ML-r2SCAN+rVV10 gives a CuGaS2(110) (I-42d)/In4Se3(010) (Pnnm) junction a minimum distance across the interface d_min of 2.45 Å.
ML-r2SCAN+rVV10 predicts that a Ho2O3(110) (Ia-3)/GaAs(110) (F-43m) junction has a minimum distance across the interface d_min of 1.91 Å.